Values estimated by a neural network for real and hypothetical materials:

Crystal	Functional	Remark	Formation energy [eV/atom]
non-crystalline Hf0.61Ti0.21Ta0.1Si0.08Ox	ML-r2SCAN+rVV10	a learned potential made the glass	-3.50